Surrogate-model predictions

1. cubic LaPb3 (100) covered by orthorhombic V6Si5 (010): estimated r²SCAN+rVV10 W_sep 2.04 J m⁻²
2. rhombohedral MgCN2 (11-20) covered by CuAu-type NbIr (101): estimated r²SCAN+rVV10 (remark: this method failed a lab check: work of separation) W_sep 1.28 J m⁻²
3. Im-3m Na(110) on Pm-3m LaAlO3(110): estimated r²SCAN+rVV10 (remark: this method failed a lab check: work of separation) W_sep 0.73 J m⁻²
4. monoclinic AlNbO4 (20-1) covered by SnSe (100) (Pnma): estimated r²SCAN+rVV10 W_sep 0.26 J m⁻²
5. hexagonal ZnO (10-10) covered by CuAu-I-type MnPt (101): estimated r²SCAN+rVV10 (remark: this method failed a lab check: work of separation) W_sep 1.71 J m⁻²
6. cubic PbSe (100) covered by chalcopyrite-type ZnSnSb2 (110): estimated r²SCAN+rVV10 W_sep 0.56 J m⁻²
7. tetragonal CuMnAs (001) covered by hexagonal Ti (0001): estimated r²SCAN+rVV10 W_sep 4.25 J m⁻²
8. monoclinic As2Te3 (100) covered by hexagonal Ta2GaC (0001): estimated r²SCAN+rVV10 (remark: this method failed a lab check: work of separation) W_sep 3.1 J m⁻²
9. cubic NaCl (110) covered by cubic TaC (100): estimated r²SCAN+rVV10 (remark: this method failed a lab check: work of separation) W_sep 0.48 J m⁻²
10. cubic Cu3NbSe4 (110) covered by cubic LaSn3 (110): estimated r²SCAN+rVV10 (remark: this method failed a lab check: work of separation) W_sep 1.25 J m⁻²
11. Im-3m K(100) on P42/mnm IrO2(100): estimated r²SCAN+rVV10 W_sep 2.58 J m⁻²
12. BaO-terminated BaZrO3 (001) (cubic perovskite type)/La (001) interface: estimated r²SCAN+rVV10 (remark: this method failed a lab check: a work of adhesion's change between two substrates) W_sep 1.09 J m⁻²
13. monoclinic Pt5Se4 (001) covered by full-Heusler Co2MnAl (100): estimated r²SCAN+rVV10 W_sep 2.74 J m⁻²
14. cubic Ge (100) covered by cubic HfW2 (100): estimated r²SCAN+rVV10 (remark: this method failed a lab check: work of separation) W_sep 3.77 J m⁻²
15. Pnma SrRuO3(010) on Pnma Ru2Si(001): estimated r²SCAN+rVV10 W_sep 2.8 J m⁻²
16. rhombohedral LaCuO2 (11-20) covered by L21 Co2MnGe (110): estimated r²SCAN+rVV10 (remark: this method failed a lab check: work of separation) W_sep 1.38 J m⁻²
17. Ca(001) on ZrO2(001) (tetragonal zirconia structure): estimated r²SCAN+rVV10 (remark: this method failed a lab check: a work of adhesion's change between two substrates) W_sep 1.53 J m⁻²
18. cubic NaBr (100) covered by C49 ZrSi2 (001): estimated r²SCAN+rVV10 (remark: this method failed a lab check: work of separation) W_sep 0.36 J m⁻²
19. rhombohedral MgB9N (0001) covered by hexagonal V2AlC (0001): estimated r²SCAN+rVV10 (remark: this method failed a lab check: work of separation) W_sep 4.83 J m⁻²
20. hexagonal Hf (10-10) covered by orthorhombic Ni3B (001): estimated r²SCAN+rVV10 W_sep 6.04 J m⁻²
21. Pnma LaGaO3(100) on F-43m ZnSe(110): estimated r²SCAN+rVV10 W_sep 1.29 J m⁻²
22. cubic FeRh (110) covered by tetragonal CuAu (110): estimated r²SCAN+rVV10 W_sep 3.32 J m⁻²
23. orthorhombic CoGe2 (110) covered by hexagonal Be (0001): estimated r²SCAN+rVV10 W_sep 2.86 J m⁻²
24. cubic Ag2O (100) covered by monoclinic TiS3 (001): estimated r²SCAN+rVV10 W_sep 0.75 J m⁻²
25. tetragonal CrO2 (100) covered by orthorhombic YGe3 (010): estimated r²SCAN+rVV10 W_sep 3.13 J m⁻²
26. hexagonal MgTe (10-10) covered by cubic RbCl (100): estimated r²SCAN+rVV10 W_sep 0.39 J m⁻²
27. rhombohedral SbI3 (0001) covered by Fe2P-type Pd2Si (0001): estimated r²SCAN+rVV10 (remark: this method failed a lab check: work of separation) W_sep 0.72 J m⁻²
28. orthorhombic Ir2Si (001) covered by orthorhombic CuTe (001): estimated r²SCAN+rVV10 W_sep 1.12 J m⁻²
29. orthorhombic CaZrO3 (010) covered by orthorhombic AgCuS (010): estimated r²SCAN+rVV10 W_sep 0.54 J m⁻²
30. rhombohedral NaTmS2 (10-14) covered by orthorhombic Sc2Te3 (001): estimated r²SCAN+rVV10 W_sep 0.54 J m⁻²
31. cubic RuSe2 (100) covered by tetragonal AgGaSe2 (101): estimated r²SCAN+rVV10 W_sep 0.75 J m⁻²
32. P63/mmc Ru(0001) on Fm-3m HfB12(111): estimated r²SCAN+rVV10 W_sep 5.93 J m⁻²